Surrogate-model predictions for possibly hypothetical materials:

## Y5C3 [P63/mcm, hexagonal]
ML-DFT (r2SCAN) results
remark: without LO-TO splitting
highest Γ-point phonon frequency: 472 cm⁻¹

## Ba(SSiN)Cl [P21/m, monoclinic]
ML-DFT (r2SCAN) results
remark: without LO-TO splitting
highest Γ-point phonon frequency: 1056 cm⁻¹

## Rb2LiSn4 [P-1, triclinic]
ML-DFT (r2SCAN) results
remark: without LO-TO splitting
highest Γ-point phonon frequency: 282 cm⁻¹

## Ba2Zn(OH)6 [P21/c]
ML-r2SCAN+U results
remark: without LO-TO splitting
highest Γ-point phonon frequency: 3775 cm⁻¹

## NaScV2O7 [C2]
ML-DFT (r2SCAN) results
remark: without LO-TO splitting
highest Γ-point phonon frequency: 967 cm⁻¹

## TiAsS [Pmn21]
ML-DFT (r2SCAN) results
remark: without LO-TO splitting
highest Γ-point phonon frequency: 360 cm⁻¹

## Cu2AgSn4Au [Pmm2, orthorhombic]
ML-DFT (r2SCAN) results
remark: without LO-TO splitting
highest Γ-point phonon frequency: 186 cm⁻¹

## Mg2ScWO6 [P1, triclinic]
ML-r2SCAN+U results
remark: without LO-TO splitting
highest Γ-point phonon frequency: 783 cm⁻¹

## RbHB2P2O9 [Cc, monoclinic]
ML-DFT (r2SCAN) results
remark: without LO-TO splitting
highest Γ-point phonon frequency: 2693 cm⁻¹

## K3NaW2O8 [C2/c, monoclinic]
ML-DFT (r2SCAN) results
remark: without LO-TO splitting
highest Γ-point phonon frequency: 951 cm⁻¹

## Sr2Y2ScBiO9 [P21, monoclinic]
ML-DFT (r2SCAN) results
remark: without LO-TO splitting
highest Γ-point phonon frequency: 683 cm⁻¹

## CaMnHf2Se6 [P-3m1]
ML-DFT (r2SCAN) results
remark: without LO-TO splitting
highest Γ-point phonon frequency: 249 cm⁻¹

## ZrGa2Ni4O9 [Cc, monoclinic]
ML-r2SCAN+U results
remark: without LO-TO splitting
highest Γ-point phonon frequency: 693 cm⁻¹

## LaNbO3(PbO3) [P-1]
ML-DFT (r2SCAN) results
remark: without LO-TO splitting
highest Γ-point phonon frequency: 778 cm⁻¹

## YPaS4 [C2/m, monoclinic]
ML-r2SCANh results
remark: without LO-TO splitting
highest Γ-point phonon frequency: 326 cm⁻¹

## PbCrPa2O8 [P21/m, monoclinic]
ML-DFT (r2SCAN) results
remark: without LO-TO splitting
highest Γ-point phonon frequency: 753 cm⁻¹

## Ag2(NO3)Br [Pnma, orthorhombic]
ML-PBEsol+U results
remark: without LO-TO splitting
highest Γ-point phonon frequency: 1401 cm⁻¹

## AgSiSe2 [Pna21, orthorhombic]
ML-hybrid DFT (HSE06) results
remark: without LO-TO splitting
highest Γ-point phonon frequency: 480 cm⁻¹

## RbTbO2 [R-3m, rhombohedral]
ML-r2SCANh results
remark: without LO-TO splitting
highest Γ-point phonon frequency: 478 cm⁻¹

## C2H3N3S [P21/c, monoclinic]
ML-r2SCAN+rVV10 results
remark: without LO-TO splitting
highest Γ-point phonon frequency: 3494 cm⁻¹

## RbNaMg3Cl8 [Pnma, orthorhombic]
ML-DFT (r2SCAN) results
remark: without LO-TO splitting
highest Γ-point phonon frequency: 355 cm⁻¹

## Fr4Ac8Sb3Te8As [P-1, triclinic]
ML-DFT (r2SCAN) results
remark: without LO-TO splitting
highest Γ-point phonon frequency: 149 cm⁻¹

## LaAlO3 [Imma, orthorhombic]
ML-DFT (r2SCAN) results
remark: without LO-TO splitting
highest Γ-point phonon frequency: 769 cm⁻¹

## BiS(IS3) [Pca21, orthorhombic]
ML-r2SCAN+rVV10 results
remark: without LO-TO splitting
highest Γ-point phonon frequency: 473 cm⁻¹